1. β-Ga₂O₃(2̄01)–diiron boride interface: ML-r2SCAN with HSE06 band edges (remark: this method failed a lab check) n-type SBH 0.05 eV
2. IrSn2 on GaN(10-10): ML-r2SCAN with HSE06 band edges (remark: this method failed a lab check) n-type SBH 1.29 eV
3. Au2Bi on ZnO(10-10): ML-r2SCAN with HSE06 band edges (remark: this method failed a lab check) n-type SBH 0.05 eV
4. gallium arsenide (100)–PdCu₃ interface: ML-r2SCAN with HSE06 band edges (remark: this method failed a lab check) n-type SBH 0.69 eV
5. Zr3Ir on Si(001): ML-r2SCAN with HSE06 band edges (remark: this method failed a lab check) n-type SBH 0.23 eV
6. SiGe(100)–TiCo₃ interface: ML-r2SCAN with HSE06 band edges (remark: this method failed a lab check) n-type SBH 0.60 eV
7. β-Ga₂O₃(100)–vanadium diantimonide interface: ML-r2SCAN with HSE06 band edges (remark: this method failed a lab check) n-type SBH 0.96 eV
8. AlGaN₂(0001)–MgLa interface: ML-r2SCAN with HSE06 band edges (remark: this method failed a lab check) n-type SBH 0.84 eV